Surrogate-model predictions for materials that may not exist

Within ML-SCAN, Be3SiCo2 (Pn-3m) is found to have a predicted energy band gap of 0.00 eV.
Within ML-DFT-r2SCAN, TaMn2Ge (Fm-3m) is found to have a predicted energy band gap of 0.00 eV.
Within ML-DFT-r2SCAN, Au4Ag4Ga5Sr (P-1) is found to have a predicted energy band gap of 0.00 eV.
Within ML-DFT-r2SCAN, Bi3AgCa3 (C2/m) is found to have a predicted energy band gap of 0.00 eV.